orthorhombic BiTaO4(010)/rhombohedral MoS2(0001) heterostructure
functional: ML-r2SCAN+rVV10 with HSE06 band edges
VBO (BiTaO4 relative to MoS2): -0.26 eV

monoclinic LaTaO4(001)/hexagonal MoTe2(0001) heterostructure, lattice match 2
functional: ML-r2SCAN+rVV10 with HSE06 band edges
VBO (LaTaO4 relative to MoTe2): -1.82 eV

cubic Si(110)/cubic SrO(100) heterostructure
functional: ML-r2SCAN+rVV10 with HSE06 band edges
VBO (Si relative to SrO): 2.53 eV

Pnma GdScO3(100) on F-43m AlAs(110), fit 2
functional: ML-r2SCAN+rVV10 with HSE06 band edges
remark: 4f levels left out
VBO (GdScO3 relative to AlAs): -2.80 eV

F-43m GaAs(110) on Fm-3m Mg2Si(110)
functional: ML-r2SCAN+rVV10 with HSE06 band edges
VBO (GaAs relative to Mg2Si): -0.23 eV

cubic InP(110)/high-temperature hexagonal BaAl2O4(10-10) heterostructure, lattice match 2
functional: ML-r2SCAN+rVV10 with HSE06 band edges
VBO (InP relative to BaAl2O4): 2.50 eV

cubic GaSb(110)/rhombohedral Bi2Te2Se(0001) heterostructure
functional: ML-r2SCAN+rVV10 with HSE06 band edges
VBO (GaSb relative to Bi2Te2Se): 0.83 eV

R-3m TlErS2(0001) on Cm InGa3N4(010) [wurtzite (11-20)]
functional: ML-r2SCAN+rVV10 with HSE06 band edges
remark: 4f levels left out
VBO (TlErS2 relative to InGa3N4): 1.44 eV

B1 LiF(100)/monoclinic LuNbO4(22-1) heterostructure
functional: ML-r2SCAN+rVV10 with HSE06 band edges
VBO (LiF relative to LuNbO4): -2.55 eV

orthorhombic Na2PtO2(010)/1:2 ordered perovskite Ba3MgNb2O9(10-12) heterostructure, lattice match 3
functional: ML-r2SCAN+rVV10 with HSE06 band edges
VBO (Na2PtO2 relative to Ba3MgNb2O9): 2.14 eV

anti-K2NiF4-type Ca4Bi2O(001)/rhombohedral MgAl2Se4(0001) heterostructure
functional: ML-r2SCAN+rVV10 with HSE06 band edges
VBO (Ca4Bi2O relative to MgAl2Se4): 1.96 eV

orthorhombic Zn2SnO4(010) [spinel (110)]/hexagonal WS2(0001) heterostructure
functional: ML-r2SCAN+rVV10 with HSE06 band edges
VBO (Zn2SnO4 relative to WS2): -0.88 eV

cubic CdSe(110)/cubic GeTe(110) heterostructure
functional: ML-r2SCAN+rVV10 with HSE06 band edges
VBO (CdSe relative to GeTe): -1.49 eV

cation-ordered rock-salt Li3NbO4(100)/PbFCl-type NdSF(001) heterostructure, lattice match 2
functional: ML-r2SCAN+rVV10 with HSE06 band edges
remark: 4f levels left out
VBO (Li3NbO4 relative to NdSF): -0.98 eV

rhombohedral NaHoS2(0001)/hexagonal MoTe2(0001) heterostructure
functional: ML-r2SCAN+rVV10 with HSE06 band edges
remark: 4f levels left out
VBO (NaHoS2 relative to MoTe2): 0.56 eV

Pnma SrSnO3(010) on P63/mmc MoSe2(0001)
functional: ML-r2SCAN+rVV10 with HSE06 band edges
VBO (SrSnO3 relative to MoSe2): -1.27 eV